Machine-learning estimates, not calculations

We ran ML-estimated hybrid DFT (HSE06) on a pair made of a strontium substitutional on hafnium and a beryllium substitutional on hafnium (Sr_Hf–Be_Hf) in monoclinic hafnia (remark: shallow levels aren't counted) and found that its transition level above valence band (0/-1) is 1.32 eV.